Estimated by a model fitted to DFT

Crystal; Theory; Remark; W_sep [J/m2]
SrMg(110) covered by TiN(100); ML-estimated r2SCAN+rVV10; -; 1.24
Cmcm ScGe2(021) on C2/m Al2O3(100); ML-estimated r2SCAN+rVV10; this method failed a lab check: work of separation; 0.34
Ge(111) covered by hexagonal NbN(10-10); ML-estimated r2SCAN+rVV10; this method failed a lab check: work of separation; 1.44
tetragonal HfO₂(100) covered by SrMg(110); ML-estimated r2SCAN+rVV10; this method failed a lab check: work of separation; 1.21
ScAuSn(100) covered by CoSi(100); ML-estimated r2SCAN+rVV10; this method failed a lab check: work of separation; 2.67
Pd(100) covered by Sn(110); ML-estimated r2SCAN+rVV10; -; 3.41
Pb(111) covered by Ti₂N(111); ML-estimated r2SCAN+rVV10; -; 2.22
BaTe(100) covered by PrSF(001); ML-estimated r2SCAN+rVV10; -; 0.35
RuB₂(100) covered by AlB2-type YSi₂(11-20); ML-estimated r2SCAN+rVV10; -; 2.42
BaGeF₆(11-20) covered by HfSiS(001); ML-estimated r2SCAN+rVV10; this method failed a lab check: work of separation; 0.4
TaAs(001) covered by Ni₂In₃(01-11); ML-estimated r2SCAN+rVV10; -; 2.97
cubic CdS(110) covered by TiSi(110); ML-estimated r2SCAN+rVV10; this method failed a lab check: work of separation; 1.21
PdS₂(001) covered by cubic ZnS(110); ML-estimated r2SCAN+rVV10; -; 0.32
Er(10-11) covered by TaP(001); ML-estimated r2SCAN+rVV10; -; 3.91
Si(100) covered by MnPt(001); ML-estimated r2SCAN+rVV10; this method failed a lab check: work of separation; 4.14
Pm-3n V3Ge(100) on Pm-3n V3Sn(110); ML-estimated r2SCAN+rVV10; -; 5.32
CsN₃(112) covered by MnO(100); ML-estimated r2SCAN+rVV10; -; 0.62
Ta(110) covered by Co₂Si(101); ML-estimated r2SCAN+rVV10; -; 5.68
La₄Ti₃O₁₂(0001) covered by LaRhO₃(110); ML-estimated r2SCAN+rVV10; -; 2.7
NdSe(100) covered by ScGe(111); ML-estimated r2SCAN+rVV10; -; 1.28
CuCrO₂(1-102) covered by TiPtSn(100); ML-estimated r2SCAN+rVV10; -; 1.55
ZnTiO₃(10-14) covered by HfW₂(100); ML-estimated r2SCAN+rVV10; this method failed a lab check: work of separation; 2.84
NiSi(001) covered by ScPt₃(110); ML-estimated r2SCAN+rVV10; -; 4.19
BaNb₂O₆(010) covered by ZrB₁₂(110); ML-estimated r2SCAN+rVV10; this method failed a lab check: work of separation; 1.39
Nb₃Te(111) covered by YRh₂(100); ML-estimated r2SCAN+rVV10; -; 3.92
P63/mmc Ti(10-10) on F-43m ScAuSn(100); ML-estimated r2SCAN+rVV10; this method failed a lab check: work of separation; 3.25
Mg-terminated MgB₂(0001) with a Sr(111) overlayer; ML-estimated r2SCAN+rVV10; this method has passed no lab check, and failed one on pairs that react; 1.12
W-terminated W₂B(001) with a CuPd(110) overlayer; ML-estimated r2SCAN+rVV10; this method has passed no lab check, and failed one on pairs that react; 4.85
P63/m Nb3Se4(10-10) on I-42d SiO2(110); ML-estimated r2SCAN+rVV10; this method failed a lab check: work of separation; 1.2
Li₂CeP₂(0001) covered by HfTe₅(010); ML-estimated r2SCAN+rVV10; this method failed a lab check: work of separation; 0.33
MgTi₂O₅(001) covered by TiTe₂(0001); ML-estimated r2SCAN+rVV10; this method failed a lab check: work of separation; 0.31
LaSn₃(110) covered by Pt(110); ML-estimated r2SCAN+rVV10; -; 3.81